These calculated values have been blurred a little, so none is exact

approximate HSE06 predicts that C on Ga's site next to Si on Ga's site in wurtzite GaN in P63mc (remark: at or just beyond a band edge in HSE06) has a (+/0) thermodynamic transition level above the valence band edge of 3.48 eV.
approximate HSE06 gives a nearest-neighbor La_Zr–La_Zr pair in zircon (ZrSiO4) a (2+/0) thermodynamic transition level above the valence band edge of -0.2 eV.
approximate HSE06 gives a nearest-neighbor N_O–N_O pair in alpha-quartz silica in P3221, No. 154 a (-/2-) thermodynamic transition level above the valence band edge of 5.19 eV.
approximate HSE06 predicts that C on O's site next to Ta on Hf's site in HfZrO4 in Pc (an ordered alloy) has a (3+/-) thermodynamic transition level above the valence band edge of 3.16 eV.